Predictions of a model fitted to DFT for real and hypothetical materials (not calculations).

α-Ta, dilute solid solution of ruthenium by ML-DFT (r2SCAN) -> heat of solution from its element -1.34 eV
AlTaN$_{2}$ (aluminum tantalum nitride) in No. 123, Al_Ta–Ta_Al double antisite, charge: 0 by ML-DFT (r2SCAN) -> energy to exchange two nearby atoms -0.52 eV
Sr$_{5}$Mo$_{2}$N$_{7}$ (strontium molybdenum nitride) in No. 2, N-site Mg by ML-hybrid DFT (HSE06) (remark: further charges may be stable) -> transition level above valence band (0/-1) 1.42 eV
CuBe$_{2}$GaTe$_{4}$ (copper beryllium gallium telluride) in No. 82, Ga-site Zn by an ML model of the study of a defect (r2SCAN, against HSE06's band edges) (remark: further charges may be stable) -> defect's formation energy in mid-gap, under the growth that favours it -0.27 eV
AgLaSe$_{2}$SrTe in No. 63, vacant Ag site, at the defect's most favorable μ limit by ML-r2SCAN+rVV10 with HSE06 band edges (remark: further charges may be stable) -> formation energy with Fermi level in mid gap 0.30 eV
intermetallic LiAg$_{5}$Au$_{4}$ in No. 65 by ML-DFT (r2SCAN) -> plasma frequency 7.32 eV
CuZn(110) on ScPO4(100) (zircon structure) by ML-r2SCAN+rVV10 with HSE06 band edges -> electron barrier 2.04 eV
rhombohedral Li2RuCl6 in R-3, rhombohedral by ML-r2SCAN+rVV10 -> electron effective mass 9.8 m_e